ML-r2SCAN with HSE06 band edges gives the Mg self-interstitial (Mgᵢ) in sodium magnesium phosphate (#14) (Δμ at the growth limit of lowest defect ΔH_f) (remark: further charges may be stable) a formation energy with Fermi level in mid gap of 1.77 eV.

an ML model of the study of a defect (r2SCAN+rVV10, against HSE06's band edges) gives Sc-site Y (Y_Sc) in Ba₃Bi₃Sc (#64) (remark: further charges may be stable) a defect's formation energy in mid-gap, under the growth that favours it of 0.28 eV.